Surrogate-model predictions

Calculations on Cu replacing Hf adjacent to B replacing Hf (Cu$_\text{Hf}$–B$_\text{Hf}$) in monoclinic HfO$_2$ (P2$_1$/c) with surrogate HSE06 (remark: shallow levels aren't counted) yield a (2+/1+) CTL above the VBM of 0.35 eV.